Rough figures, taken from calculations and perturbed at random.

Our approximate r2SCAN (VASP, unrelaxed, k points: 2) estimate of the segregation energy E_seg from the bulk for a-Ti₀.₅₀(Si,Ge)0.50/Si₀.₅Ge₀.₅ contact sample #13 with Ga_Ge at film site #1 (5 Ti + 1 Ge coordination) is about -0.8 eV.
Next is a Cs₂GeF₆(111) (Fm-3m)/InSe(0001) (P6₃/mmc) junction, where approximate r2SCAN+rVV10 with HSE06 band edges puts the conduction-band edge of the film above that of the substrate at 3.31 eV.
When the arsenic dopant replacing silicon at site 1 of atomic plane 4 (coordinated by 4 Si) at the interface between silicon and amorphous Ti₀.₅₀Si₀.₅₀, wide sample 10 is treated with approximate r2SCAN (VASP, relaxed), the shift in the Schottky barrier for electrons is about -0.45 eV.
In the approximate HSE06 description of substitutional nitrogen on the oxygen site paired with substitutional nitrogen on the oxygen site (N_O–N_O) in cubic Y₂O₃ (remark: N_O–N_O(+4) may not be converged; the host may rearrange around N_O–N_O(+4)), the transition level (4+/3+) above E_v is about 0.5 eV.
Note on a MgTe₀.₄₃₇₅S₀.₅₆₂₅/Hg₀.₁₈₇₅Zn₀.₈₁₂₅Se₀.₈₇₅Te₀.₁₂₅ heterostructure, pseudomorphic on InP(110): conduction-band edge of the second layer above that of the first layer with approximate HSE06 + SOC is about -1.35 eV.
Next is the in-film In-on-Si substitution with 4 Ti and 3 Si neighbours at the a-Ti₀.₅₀Si₀.₅₀-on-Si contact (site 10, wide sample 10), where approximate r2SCAN (Ansatz, unrelaxed) puts the shift in the Schottky barrier for electrons at 0.1 eV.
This section concerns PdGa(111) (P2₁3) on top of BN(0001) (P6₃/mmc) (remark: this method failed a lab check: a barrier's change between two metals on one substrate), whose p-type SBH in approximate r2SCAN+rVV10 with HSE06 band edges is about 3.32 eV.
Next is arsenic at a substitutional site paired with sulfur at a substitutional site (As_Si–S_Si) in Si, where approximate HSE06 puts the binding energy E_b (positive = bound) for Fermi energy at the valence band edge at about -0.32 eV.
For a GaP₀.₆₈₇₅As₀.₃₁₂₅/AlP₀.₁₂₅As₀.₈₇₅ heterostructure, pseudomorphic on In₀.₃₇₅Ga₀.₆₂₅P(001), we find the approximate HSE06 + SOC conduction-band edge of the second layer above that of the first layer to be about -0.3 eV.
According to approximate r2SCAN, the upper bound on the 3D migration barrier for interstitial germanium (Geᵢ) diffusion in YF₃ (Pnma, orthorhombic, q = 0) equals about 1.12 eV.
